| formula | symmetry | case | method | remark | result |
|---|---|---|---|---|---|
| MnTaNb2S6 (manganese tantalum niobium sulfide) | Pmmm, No. 47 | - | ML-r²SCAN+rVV10 | - | formation energy -1.23 eV/atom |
| intermetallic Sc2NiCu | P4/mmm, No. 123 | - | ML-r²SCAN | - | shear modulus 44.0 GPa |
| GaAs1−xSbx (x = 0.4375)/InxGa1−xAs (x = 0.5625) interface grown on GaAs(001) | - | - | ML-HSE06 with spin–orbit coupling | this method failed a lab check | electron barrier from the first layer into the second -0.55 eV |
| ML antimonene/Ag(100) | - | - | ML-r²SCAN+rVV10 | - | unrelaxed work of separation 0.89 J/m² |
| intermetallic Sc3MnGa5 | Amm2, No. 38 | - | ML-r²SCAN | - | bulk modulus 87 GPa |
| Rb2KScO3 | P-1 | - | ML-HSE | - | estimated band gap 3.99 eV |
| BiAlWO6 | P3 | S on O's site | an ML model of the study of a defect (r²SCAN, against HSE06's band edges) | further charges may be stable | defect's formation energy in mid-gap, under the growth that favours it 2.25 eV |
| LiRh14As | P4/mmm | - | ML-r²SCAN | - | plasma frequency 4.67 eV |
| Ba6SeTe5 | C2/m | - | ML-r²SCAN+rVV10 | without LO-TO splitting | highest zone-center phonon 126 cm-1 |
| Pb4Te3I2 | C2/m, No. 12 | - | ML-r²SCAN+rVV10 | - | electron effective mass 0.263 m_e |
| Ba2Sc6O11 (barium scandium oxide) | P2_1/c, No. 14 | (100) surface | ML-r²SCAN | - | ionization potential 4.75 eV |
| SrTl6F12 | R-3m | (0001) surface, from the bulk band edges | ML-r²SCAN | - | ionization potential 6.70 eV |
| ML BiOCl/ZrN(100) | - | - | ML-r²SCAN+rVV10 with HSE06 band edges | this method failed a lab check | electron barrier -0.75 eV |
| BaBiSe2F | P4/nmm | - | ML-r²SCAN+rVV10 | without LO-TO splitting | highest zone-center phonon 291 cm-1 |
| Mg14CdZnO16 (magnesium cadmium zinc oxide) | Pbcn, No. 60 | - | ML-HSE | - | estimated band gap 4.69 eV |
| Si1−xGex (x = 0.90625)/Si1−xGex (x = 0.6875) interface grown on In0.625Al0.375As(001) | - | - | ML-HSE06 with spin–orbit coupling | this method failed a lab check | hole barrier from the first layer into the second 0.13 eV |